Surrogate-model predictions.

[ML-r2SCAN with HSE06's shift] melt-quenched amorphous Si-Hf-O (cation ratio Si:Hf = 51:49) (remark: a learned potential made the glass; this method failed a lab check): predicted Tauc-plot optical bandgap = 6.01 eV
[ML-HSE06+SOC] AlAs/Cd0.9375Mg0.0625S0.3125Te0.6875 heterostructure, (001) orientation, at the in-plane lattice constant of GaP (remark: this method failed a lab check): valence band discontinuity ΔE_v (positive if higher in AlAs) = -0.59 eV
[ML-r²SCAN] cubic MgCo3C (#221), neutral carbon vacancy, at the C-rich extreme: E_form = 0.53 eV
[ML-r²SCAN] triclinic B5GdMg6O12 (#2): elastic shear modulus = 61 GPa
[ML-r²SCAN] tetragonal LiMg2InTe4 (#111): heat of formation = -0.91 eV atom⁻¹
[ML-r2SCAN with HSE06 band edges] TaPt3 on Si(100) (remark: this method failed a lab check): φ_Bn = 0.62 eV
[an ML model of a dielectric-dependent hybrid+SOC] BiYO3/Pb0.5Sr0.5ZrO3 heterostructure, (001) orientation, at the in-plane lattice constant of CaZrO3 (remark: this method failed a lab check): valence band discontinuity ΔE_v (positive if higher in BiYO3) = 0.14 eV
[ML-DD-RSH-CAM] AgZn2GaSe4 (I-42m), Fe on Zn's site (remark: further charges may be stable): E(+/0) - E_VBM = 0.62 eV
[ML-r2SCAN+U and HSE06] orthorhombic Li4Zn3NiMo6O24 (#62): static dielectric constant ε_0 = 8.1
[ML-r²SCAN] hexagonal Rh2SnBi (#187), (10-10) facet: surface energy σ = 1.13 J/m^2
[an ML model of a dielectric-dependent hybrid+SOC] β-Al0.75In0.5Ga0.75O3/β-Al0.25In0.25Ga1.5O3 heterostructure, (001) orientation, at the in-plane lattice constant of β-In0.25Ga1.75O3 (remark: this method failed a lab check): conduction band discontinuity ΔE_c (positive if higher in β-Al0.25In0.25Ga1.5O3) = -0.09 eV
[ML-r2SCAN+rVV10] C9H5Cl2VO (P2/c): heat of formation = -0.30 eV atom⁻¹